1. MgY2Se4 (space group Fd-3m, no. 227): ML-r2SCAN estimated bandgap 1.78 eV
2. Sn4Sr4Ba3 (space group Immm, no. 71): ML-r2SCAN estimated bandgap 0.00 eV
3. lead pyrovanadate (Pb2V2O7) (space group Fd-3m, no. 227): ML-r²SCAN+rVV10 estimated bandgap 0.10 eV
4. Zn4Ca2Si3O12 (space group Cm, no. 8): ML-r²SCANh estimated bandgap 4.57 eV
5. AsHSe2 (space group Pna2_1, no. 33): ML-r²SCAN+rVV10 estimated bandgap 1.89 eV
6. Mg4Zn3Ag8PdF24 (space group P-1): ML-r2SCAN estimated bandgap 1.45 eV
7. Ru2MgTe5 (space group Pmn2_1, no. 31): ML-r²SCAN+rVV10 estimated bandgap 0.41 eV
8. Al4Os3Ru6Ti7 (space group R3m, no. 160): ML-r2SCAN estimated bandgap 0.00 eV